Estimates, from a fitted model

# ML-estimated lattice parameter a [nm]
Ni<sub>23</sub>Ge<sub>6</sub> [Fm-3m, no. 225] 0.5663
Zn<sub>2</sub>GaCo<sub>4</sub>Ag [I-42m, no. 121] 0.5490
NaFeF<sub>6</sub> [R-3, no. 148] 0.5646
Dy3AgGeSe7 [P63] 0.982
Bi3Cu9(OH)19Br8 [R-3] 0.846
AgMn<sub>2</sub>InSe<sub>4</sub> [F-43m, no. 216] 0.6297
NiSc<sub>6</sub> [I4/mcm, no. 140] 0.841
Ge<sub>0.8</sub>Sn<sub>0.2</sub> [Fd-3m, no. 227] 0.5760
W3Ir [Pm-3n] 0.5013
LiRb3TiTe4 [P-43m] 0.869
PbBr<sub>4</sub>O<sub>12</sub> [P4/n, no. 85] 0.876
RbMgGaF<sub>6</sub> [Fd-3m, no. 227] 0.932
Ba<sub>7</sub>F<sub>12</sub>Br<sub>2</sub> [P-6, no. 174] 0.682
CrAs<sub>0.21</sub>Sb<sub>0.79</sub> [P6<sub>3</sub>/mmc, no. 194] 0.4200
CsS<sub>2</sub>Y [R-3m, no. 166] 0.4074
Ta<sub>0.486</sub>Cu<sub>0.324</sub>CoSb [F-43m, no. 216] 0.6210
Tl2NaNiF6 [Fm-3m] 0.749
ScLuCO [R-3m, no. 166] 0.3447
Ba2Sb2O7 [Fd-3m] 0.953
Dy4Pd7In6 [Im-3m] 0.766
LaPt0.7Pd0.3Sb [P63mc] 0.5003
Ge5Pd [I4/mcm] 0.752
K3YbGe2O7 [P63/mcm] 0.813
LaOs<sub>4</sub>Ge<sub>12</sub> [Im-3, no. 204] 0.836
FeBiTeO<sub>6</sub> [P4<sub>2</sub>nm, no. 102] 0.4951
RbZnI<sub>3</sub> [P6<sub>3</sub>/mmc, no. 194] 0.877
Nd<sub>4</sub>MgCu [F-43m, no. 216] 1.166
Ba<sub>0.64</sub>Eu<sub>0.36</sub>Ge<sub>3</sub>Pt [I4mm, no. 107] 0.5042
NaTaS<sub>2</sub> [P-6m2, no. 187] 0.3297
Ba<sub>3</sub>N<sub>0.9118</sub>Br<sub>0.0282</sub>O<sub>0.04</sub>Bi [P6<sub>3</sub>/mmc, no. 194] 0.765
TmCo2B2 [I4/mmm] 0.3518
Ca<sub>3</sub>Ta<sub>6</sub>Ge<sub>4</sub>O<sub>26</sub> [P-62m, no. 189] 0.773